These notes report only estimates from a machine-learned model of what the named methods would give, not calculations or measurements. Some random noise has been added.

The surrogate DFT-r2SCAN functional places the relaxed work of separation (cost per unit area of detaching the film, with the impurity on the more favourable face) for La(111) on TaB(111) (CrB type) with 11.8 atoms of nitrogen per square nanometre trapped beneath the film (remark: not checked against measurements) at 2.45 J m⁻².
Entry for interstitial nickel bound to the vacancy-centred In3V cluster in diamond cubic Si (Fd-3m): surrogate DFT-HSE06 trapping energy (energy released when the neutral cluster binds one more neutral interstitial) = 1.4 eV.
At the surrogate r2SCAN+rVV10 level, the relaxed work of adhesion for ScB2(10-11) (aluminium diboride type) coated with AgMg(110), with oxygen at a dose of 2.4e14 cm^-2 at the boundary (remark: this method has passed no lab check, and failed one on pairs that react) is 1.66 J m⁻².
In this work, the work of separation (relaxed, with the impurity staying on whichever surface gives the lower energy) for Be(0001) on Mo-terminated MoB2(0001) (rhombohedral MoB2 type) with hydrogen at a dose of 9.6e14 cm^-2 trapped beneath the film (remark: this method has passed no lab check, and failed one on pairs that react) at the surrogate r2SCAN+rVV10 level is 2.55 J m⁻².
